Machine-learning estimates, not calculations

crystal  symmetry  system  theory  migration barrier [eV]
SiC  P63mc  Mo migration by the vacancy mechanism, 4H, on C's site, paired with a vacancy of C, charge 0  ML-DFT-HSE06  4.61
magnesium oxide  Fm-3m  interstitial Cu (Cu_i) diffusion, rock-salt, neutral charge state  ML-predicted DFT-r2SCAN  0.24